ML estimates for real and hypothetical materials (not calculations).

When I4/mmm SrGa4(112) on P63/mmc WSe2(0001) is calculated with ML-r²SCAN+rVV10 (remark: this method failed a lab check), the W_sep is 0.4 J m⁻².